Estimated by a model fitted to DFT

## Ba2ZnSb2(010) with a VNi3(001) overlayer
ML-r2SCAN+rVV10 results
remark: this method failed a lab check: work of separation
work of interfacial separation: 1.71 J/m^2

## triiron aluminide (100) with a gold(111) overlayer
ML-r2SCAN+rVV10 results
work of interfacial separation: 3.37 J/m^2